Surrogate-model predictions for known or invented materials (not first-principles results):

[ML-r²SCAN] Ta3O7F (space group Pmmn), (100) surface: valence band maximum below the vacuum level = 7.44 eV
[ML-r²SCAN] Bi2 Mo1 O12 P2 Rb2 (space group Cc), (010) face: valence band maximum below the vacuum level = 6.06 eV
[ML-r2SCAN+U] FeZr2F11 (space group Ibam), (021) surface: valence band maximum below the vacuum level = 9.61 eV
[ML-r²SCAN] barium indium fluoride Ba5In3F19 (space group I4/m), (001) face: valence band maximum below the vacuum level = 7.62 eV
[ML-r2SCAN+U+rVV10] cesium strontium iron oxide CsSrFe3O6 (space group Pca21), (010) face: valence band maximum below the vacuum level = 4.33 eV
[ML-r2SCAN+rVV10] Cs4 Np2 Se17 Sn1 Sr4 Y4 (space group P-1), (010) face: valence band maximum below the vacuum level = 3.30 eV
[ML-r²SCAN] Ag2 Eu1 Se4 Si1 (space group I222), (010) face: valence band maximum below the vacuum level = 4.57 eV
[ML-r2SCAN+rVV10] barium germanate (BaGeO3) (space group Pnma), (101) face: valence band maximum below the vacuum level = 5.18 eV
[ML-r²SCAN] lanthanum copper selenide LaCu3Se3 (space group R-3), (10-11) face: valence band maximum below the vacuum level = 4.53 eV
[ML-r2SCAN+rVV10] F7 P1 Si1 (space group P213), (100) face: valence band maximum below the vacuum level = 8.30 eV
[ML-r2SCAN+D4] gold gallium iodide AuGaI4 (space group P2/c), (010) face: valence band maximum below the vacuum level = 6.23 eV
[ML-r2SCAN+rVV10] Rb2PH (space group Pnma), (111) surface: valence band maximum below the vacuum level = 2.14 eV